| Formula | Functional | Density (d) [g/cm3] |
|---|---|---|
| Si$_{0.58}$Y$_{0.35}$Sc$_{0.07}$O$_{1.42}$N$_{0.25}$ glass | an ML model of a learned potential | 3.60 |
| S$_{64}$Ge$_{22}$Ga$_{14}$ glass | an ML model of a learned potential | 2.88 |
| Se$_{54}$S$_{36}$Si$_{10}$ glass | an ML model of a learned potential | 3.04 |
| Se$_{50}$Ge$_{38}$Si$_{12}$ glass | an ML model of a learned potential | 4.22 |